Ti2CCl2/Bi2Se3 monolayer contact
functional: ML-r2SCAN+rVV10
work of separation without relaxation: 0.2 J m-2

PtCr–SiO2 interface
functional: ML-DFT-r2SCAN
remark: a learned potential made the glass
ideal work of separation with unrelaxed surfaces: 1.0 J m-2

P213 PdGa(100) on Fm-3m InTe(100)
functional: ML-r2SCAN+rVV10
remark: this method failed a lab check
work of separation per unit area: 1.1 J m-2

junction between In0.3125Ga0.6875As0.125Sb0.875 and GaSb, (001) orientation, at the in-plane lattice constant of InAs
functional: ML-HSE06 with spin–orbit coupling
remark: this method failed a lab check
valence band offset of In0.3125Ga0.6875As0.125Sb0.875 with respect to GaSb: 0.0 eV

Sc8Tl2C2O3F6 (P2/m)
functional: ML-DFT-r2SCAN
plasma frequency: 2.7 eV

Fr3Cu2O4 (Cmcm)
functional: ML-DFT-r2SCAN
predicted VBM–CBM gap: 0.5 eV

SrCu4O3 (Pmma), single Cu ↔ Sr site swap, charge: 0
functional: ML-DFT-r2SCAN
ΔE for site exchange of a nearby atom pair: 2.1 eV

amorphous Ge34Sb8Te58
functional: ML-DFT-HSE06
remark: a learned potential made the glass
predicted band gap excluding tail states: 1.2 eV

Ba4AgAu (C2/c), (11-3) face
functional: ML-RPBE
vacuum work function: 2.4 eV

Sc3ZrSn2Y2 (P3m1)
functional: ML-DFT-r2SCAN
predicted VBM–CBM gap: 0.0 eV

La5Sc10Br2N3O10 (R-3m)
functional: ML-DFT-PBEsol
formation energy per atom: -2.6 eV/atom

amorphous Ga16Si56Te28
functional: ML-r2SCAN+rVV10
remark: a learned potential made the glass
ΔE_f: 0.1 eV/atom

Sb (R-3m), dilute Ge solute
functional: ML-r2SCAN+rVV10
ΔH_sol (elemental solute reference): 0.3 eV

barium molybdate (BaMoO4) (Pnma)
functional: ML-DFT-r2SCAN
m_e*: 5 m_e

LaPtGa3 (Pbcm)
functional: ML-DFT-r2SCAN
formation energy per atom: -0.9 eV/atom

Co solute in Pt at 700 K
functional: ML-DFT-r2SCAN
grain-boundary segregation free energy ΔG_seg: 0.0 eV

KLaAlNbO6 (F-43m)
functional: ML-DFT-r2SCAN
mean κ_lat at 300 K with no phonon–isotope scattering (r2SCAN phonon BTE): 7 W/m-K

CsInTeSe (Cc), cesium vacancy (V(Cs))
functional: ML-DD-RSH-CAM
remark: further charges may be stable
charge-state transition level (-1/0) referenced to the VBM: 0.6 eV

MgGe2Bi2 (P3), (20-21) surface
functional: ML-RPBE
E_ads(S) from RPBE: -0.8 eV

MnFeGa2 (P4/mmm), (001) face
functional: ML-DFT-r2SCAN
vacuum work function: 4.0 eV

Sr5Si3 (I4/mcm), (112) face
functional: ML-DFT-PBEsol
surface energy γ: 0.6 J m-2

amorphous SiAlOxNy (Si:Al = 87:13, O:N = 76:24)
functional: an ML model of a learned potential
density: 2.5 g/cm^3

Ag2CdCl4 (Cmmm)
functional: ML-DFT-HSE06
predicted VBM–CBM gap: 2.9 eV

Gd2O2S (P-3m1)
functional: ML-r2SCAN and HSE06
static relative permittivity: 14